Surrogate-model predictions

Task: estimate the ML-estimated r2SCAN+rVV10 result for a film of CoSn(0001) (P6/mmm) on Pt₂B(101̄0) (P6₃/mmc).
Answer: W_sep 3.9 J/m2

Task: estimate the ML-estimated r2SCAN+rVV10 result for Rh(001) in contact with V₂C(110) (ζ-Fe2N structure) (remark: this method has passed no lab check, and failed one on pairs that react).
Answer: W_sep 5.5 J/m2

Task: estimate the ML-estimated r2SCAN+rVV10 result for P4/mmm MnGa(001) on Pm-3m ScPt3(110).
Answer: W_sep 4.6 J/m2

Task: estimate the ML-estimated r2SCAN+rVV10 result for a film of Bi₂Ir₂O₇(111) (Fd3̄m) on CaSO₄(100) (Cmcm) (remark: this method failed a lab check: work of separation).
Answer: W_sep 0.9 J/m2

Task: estimate the ML-estimated r2SCAN+rVV10 result for a film of TaNi₃(100) (Pmmn) on Ta₂N(0001) (P3̄1m).
Answer: W_sep 5.4 J/m2

Q: What does ML-estimated r2SCAN+rVV10 give for a film of TiRu(110) (Pm3̄m) on C(0001) (P6₃/mmc)?
A: The W_sep is 1.2 J/m2.

Task: estimate the ML-estimated r2SCAN+rVV10 result for a film of WSi₂(101) (I4/mmm) on Al(111) (Fm3̄m).
Answer: W_sep 2.4 J/m2

Q: What does ML-estimated r2SCAN+rVV10 give for a film of Re(0001) (P6₃/mmc) on CuAlSe₂(101) (I4̄2d) (remark: this method failed a lab check: work of separation)?
A: The W_sep is 1.8 J/m2.

Q: What does ML-estimated r2SCAN+rVV10 give for Im-3m W(110) on Fmmm Rb2P3(001) (remark: this method failed a lab check: work of separation)?
A: The W_sep is 0.5 J/m2.

Q: What does ML-estimated r2SCAN+rVV10 give for I4/mcm CoSn2(110) on Pm-3m VRh3(111)?
A: The W_sep is 3.3 J/m2.

Task: estimate the ML-estimated r2SCAN+rVV10 result for a film of FeAs₂(010) (Pnnm) on SnO₂(100) (P4₂/mnm).
Answer: W_sep 1.1 J/m2

Task: estimate the ML-estimated r2SCAN+rVV10 result for Fm-3m LaBi(100) on F-43m BeS(110) (remark: this method failed a lab check: work of separation).
Answer: W_sep 0.4 J/m2

Task: estimate the ML-estimated r2SCAN+rVV10 result for a film of Al(111) (Fm3̄m) on Zr₂InN(0001) (P6₃/mmc).
Answer: W_sep 3.5 J/m2

Task: estimate the ML-estimated r2SCAN+rVV10 result for a film of V(110) (Im3̄m) on Ir(111) (Fm3̄m).
Answer: W_sep 6.7 J/m2

Task: estimate the ML-estimated r2SCAN+rVV10 result for a film of Pd₅B₂(201) (C2/c) on TcP₃(100) (Pnma) (remark: this method failed a lab check: work of separation).
Answer: W_sep 2.4 J/m2

Task: estimate the ML-estimated r2SCAN+rVV10 result for a film of Nb₂GaC(101̄0) (P6₃/mmc) on Pt(100) (Fm3̄m).
Answer: W_sep 3.9 J/m2

Task: estimate the ML-estimated r2SCAN+rVV10 result for a film of BN(0001) (P6₃/mmc) on Ag₂MoO₄(111) (Fd3̄m).
Answer: W_sep 0.4 J/m2

Task: estimate the ML-estimated r2SCAN+rVV10 result for a film of Ag₅SbS₄(110) (Cmc2₁) on SrMg₂As₂(0001) (P3̄m1).
Answer: W_sep 0.7 J/m2

Q: What does ML-estimated r2SCAN+rVV10 give for a film of Cr₃C₂(001) (Pnma) on Rh₂O₃(001) (Pbcn) (remark: this method failed a lab check: work of separation)?
A: The W_sep is 4.4 J/m2.

Q: What does ML-estimated r2SCAN+rVV10 give for a film of Nb₃Au(111) (Pm3̄n) on Nb₃Pt(100) (Pm3̄n)?
A: The W_sep is 4.4 J/m2.

Q: What does ML-estimated r2SCAN+rVV10 give for a film of B₁₃C₂(011̄2) (R3̄m) on ZrW₂(110) (Fd3̄m)?
A: The W_sep is 5 J/m2.

Task: estimate the ML-estimated r2SCAN+rVV10 result for a film of Bi₂Ru₂O₇(111) (Fd3̄m) on LuIr₂(100) (Fd3̄m).
Answer: W_sep 3.1 J/m2

Task: estimate the ML-estimated r2SCAN+rVV10 result for Fm-3m LaSb(100) on Im-3m V(110).
Answer: W_sep 2.2 J/m2

Task: estimate the ML-estimated r2SCAN+rVV10 result for Re(0001) in contact with ThO₂(111) (fluorite structure) (remark: this method failed a lab check: a work of adhesion's change between two substrates).
Answer: W_sep 1.2 J/m2

Task: estimate the ML-estimated r2SCAN+rVV10 result for Hf(0001) in contact with Sr₂TiO₄(001) (K2NiF4 structure) (remark: this method failed a lab check: a work of adhesion's change between two substrates).
Answer: W_sep 1.7 J/m2

Task: estimate the ML-estimated r2SCAN+rVV10 result for a film of Ni₃C(101̄4) (R3̄c) on Y₂GeO₅(201̄) (C2/c) (remark: this method failed a lab check: work of separation).
Answer: W_sep 1.4 J/m2

Q: What does ML-estimated r2SCAN+rVV10 give for a film of ZrRh₃(100) (Pm3̄m) on YN(100) (Fm3̄m) (remark: this method failed a lab check: work of separation)?
A: The W_sep is 2.2 J/m2.

Q: What does ML-estimated r2SCAN+rVV10 give for a film of NbSe₂(0001) (P6₃/mmc) on MgTe₂O₅(010) (Pbcn) (remark: this method failed a lab check: work of separation)?
A: The W_sep is 0.4 J/m2.

Task: estimate the ML-estimated r2SCAN+rVV10 result for a film of Ni₂In₃(011̄1) (P3̄m1) on Mo₂N(101) (I4₁/amd).
Answer: W_sep 3.3 J/m2

Q: What does ML-estimated r2SCAN+rVV10 give for a film of TbZn(110) (Pm3̄m) on Ba₃P₂O₈(0001) (R3̄m) (remark: this method failed a lab check: work of separation)?
A: The W_sep is 0.6 J/m2.

Q: What does ML-estimated r2SCAN+rVV10 give for a film of ZnGeAs₂(110) (I4̄2d) on AlP(110) (F4̄3m)?
A: The W_sep is 1.9 J/m2.

Q: What does ML-estimated r2SCAN+rVV10 give for a film of TiAlN₂(110) (P4/mmm) [rock salt (100)] on ScRh₃(100) (Pm3̄m)?
A: The W_sep is 3.1 J/m2.